# Neural-network predictions for possibly hypothetical materials (not first-principles results)

Formula	Symmetry	System	Theory	Remark	Result
β-Ga<sub>1.75</sub>In<sub>0.25</sub>O<sub>3</sub>/β-Al<sub>0.75</sub>In<sub>0.5</sub>Ga<sub>0.75</sub>O<sub>3</sub> heterojunction on β-Al<sub>0.75</sub>Ga<sub>1.25</sub>O<sub>3</sub>(−201)	-	-	an ML model of a dielectric-dependent hybrid+SOC	this method failed a lab check	valence band offset E<sub>v</sub>(β-In<sub>0.25</sub>Ga<sub>1.75</sub>O<sub>3</sub>) − E<sub>v</sub>(β-Al<sub>0.75</sub>In<sub>0.5</sub>Ga<sub>0.75</sub>O<sub>3</sub>) -0.16 eV
PtCaP	I4<sub>1</sub>md	(110) surface	ML-r²SCAN	-	work function Φ 3.87 eV
ordered K<sub>0.25</sub>Na<sub>0.75</sub>CoH<sub>4</sub>	P4/nmm	-	ML-LDA	-	K<sub>0</sub> 52 GPa
Pt (110)/Bi<sub>12</sub>SiO<sub>20</sub> (110) interface	-	-	ML-r²SCAN+rVV10 with HSE06 band edges	this method failed a lab check	electron Schottky barrier 1.60 eV
melt-quenched amorphous indium germanium tantalum zinc oxide (Ge/(In+Ge+Ta+Zn) = 0.14, Ta/(In+Ge+Ta+Zn) = 0.1, Zn/(In+Ge+Ta+Zn) = 0.1)	-	-	ML-r²SCAN+rVV10	a learned potential made the glass	Young's modulus (Y) 102 GPa
Zr<sub>4</sub>P<sub>3</sub>Pt	Pmm2	-	ML-r²SCAN	-	modulus of rigidity (G) 75 GPa
Ti4Fe4Si7	I4/mmm	-	ML-r²SCAN	without LO-TO splitting	maximum zone-center phonon frequency (no LO-TO splitting) 493 1/cm
InP/In<sub>0.4375</sub>Al<sub>0.0625</sub>Ga<sub>0.5</sub>As heterojunction on GaAs(110)	-	-	ML-HSE06+SOC	this method failed a lab check	valence band offset E<sub>v</sub>(InP) − E<sub>v</sub>(In<sub>0.4375</sub>Al<sub>0.0625</sub>Ga<sub>0.5</sub>As) -0.40 eV
MoCo3	Pm-3m	-	ML-r²SCAN	-	K<sub>0</sub> 253 GPa
InSbS	C2/m	Se on S's site, in the growth that favours it most	ML-r²SCAN+rVV10 with HSE06 band edges	further charges may be stable	midgap formation energy -0.04 eV
KBr (001)/Zn (0001) interface	-	-	ML-r²SCAN+rVV10	this method failed a lab check	interfacial work of separation 0.31 J/m2
Cu2MgGeTe4	I-42m	Ge on Mg's site, in the growth that favours it most	ML-r²SCAN with HSE06 band edges	further charges may be stable	midgap formation energy 0.73 eV
gadolinium aluminate (GdAlO<sub>3</sub>)	P6<sub>3</sub>cm	-	ML-r²SCAN+rVV10	without LO-TO splitting	maximum zone-center phonon frequency (no LO-TO splitting) 791 1/cm
Sr2(BO3)Br	P-3m1	-	ML-r²SCAN	without LO-TO splitting	maximum zone-center phonon frequency (no LO-TO splitting) 1300 1/cm
ScAgMgS<sub>3</sub>	R3	Ag<sub>Mg</sub>, under the most favorable growth conditions for the defect	ML-r²SCAN with HSE06 band edges	further charges may be stable	midgap formation energy -0.25 eV
CrSc<sub>2</sub>HfN<sub>2</sub>	P4/mmm	-	ML-r²SCAN, from the Fermi surface	-	mean free-carrier plasma frequency ω<sub>pl</sub> 3.03 eV
CoW<sub>2</sub>VB<sub>3</sub>	Cmcm	-	ML-r²SCAN	-	plasma energy ħω_p 3.50 eV
amorphous yttrium (ρ = 3.674 g/cm³)	-	-	ML-r²SCAN+rVV10	a learned potential made the glass	per-atom formation energy 0.14 eV per atom
ZnNi<sub>3</sub>La<sub>3</sub>	Cmcm	-	ML-r²SCAN	-	plasma energy ħω_p 2.74 eV
YGeTaO<sub>6</sub>	P312	T = 300 K	ML-r²SCAN+U	-	monoisotopic lattice thermal conductivity 7.5 W/m·K
BePt3S4	P42/mmc	S vacancy	ML-r²SCAN with HSE06 band edges	further charges may be stable	trap level E<sub>t</sub> − E<sub>v</sub> (0/1-) 1.36 eV
RbLa3Hf3Ga2Te5	P4/nmm	-	ML-HSE06	-	predicted VBM–CBM gap 0.00 eV
CrAl<sub>3</sub>Ca<sub>2</sub>O<sub>8</sub>	R-3m	-	ML-r²SCAN+U	-	predicted VBM–CBM gap 3.80 eV
Ca<sub>5</sub>Ge<sub>3</sub>/GaAs (110) interface	-	-	ML-r²SCAN with HSE06 band edges	this method failed a lab check	electron Schottky barrier 0.63 eV
W<sub>3</sub>In<sub>2</sub>Ba<sub>6</sub>O<sub>18</sub>	R-3m	-	ML-r²SCAN	-	modulus of rigidity (G) 67 GPa
Au<sub>3</sub>Nb<sub>5</sub>B	P6<sub>3</sub>/mcm	(0001) surface	ML-r²SCAN	-	work function Φ 3.91 eV
ordered Sr<sub>3</sub>HgTe<sub>3.5</sub>Se<sub>0.5</sub>	P3m1	Vac<sub>Te</sub><sup>0</sup>, Te-rich conditions	ML-r²SCAN+rVV10	-	E<sub>f</sub> 1.64 eV
Bi<sub>2</sub>Ta<sub>6</sub>LaNa<sub>3</sub>O<sub>21</sub>	P2<sub>1</sub>	-	ML-r²SCAN	-	ε<sub>∞</sub> 4.86
PdFe<sub>2</sub>O<sub>5</sub>	Cmcm	-	ML-r²SCAN+U, with HSE06's ε∞	-	static dielectric constant κ 16.0
lithium orthoniobate (Li<sub>3</sub>NbO<sub>4</sub>)	C2/c	Vac<sub>O</sub>, under the most favorable growth conditions for the defect	ML-r²SCAN with HSE06 band edges	further charges may be stable	midgap formation energy -0.20 eV
Bi5Sb3Te7S5	Pm	-	ML-r²SCAN+rVV10	-	modulus of rigidity (G) 17.2 GPa
SiC<sub>2</sub>N<sub>4</sub> (110)/Ca<sub>3</sub>Ti<sub>2</sub>O<sub>7</sub> (100)	-	-	ML-r²SCAN+rVV10 with HSE06 band edges	-	valence band offset E<sub>v</sub>(SiC<sub>2</sub>N<sub>4</sub>) − E<sub>v</sub>(Ca<sub>3</sub>Ti<sub>2</sub>O<sub>7</sub>) -1.54 eV